Estimates, from a fitted model

Table. ML-estimated heat of formation [eV/atom].
Zn8NaRbSe6S3 | -1.0
BiK | -0.44
GaO (gallium monoxide) | -2.0
La2I3N | -1.9
HgNi3I8 | -0.29
Pd2Ge | -0.55
Be3As2 | -0.28
PbPt4 | -0.13
KH2BrO | -1.4
Li2SeO3 | -1.8
Co2CuGe | -0.10
LiYbS2 | -2.0
Cd2MgBr6 | -1.3
GdSe0.5S0.507O0.015 (Fm-3m, #225) | -2.2
Cl9Li3Na12Tc2 | -1.4
Cu3C | 0.35
Rb3Al2TlCl12 | -1.8
ErBrO | -3.3
Nb5Ge4 | -0.51
I4/mmm KCl4 | -1.0
Mg(NH3)2Br2 | -0.80
NiCa2 | -0.11
BaH2Se2 | -1.0
PN (phosphorus mononitride) | -0.02